Surrogate-model predictions for known or invented materials (not first-principles results):

According to ML-r²SCAN+rVV10 and r²SCAN, CdInSbTe [I212121, no. 24] has a hole polaron binding of 5 meV.
At the ML-r2SCAN meta-GGA level, BiNbO4 [C2/c, no. 15] shows a hole polaron binding of 170 meV.
At the ML-r2SCAN meta-GGA level, RaZr(PO4)2 [C2/m, no. 12] shows a hole polaron binding of 401 meV.
At the ML-r²SCAN+rVV10 and r²SCAN level, Sr4SbAsTe [Cmcm, no. 63] shows a hole polaron binding of 30 meV.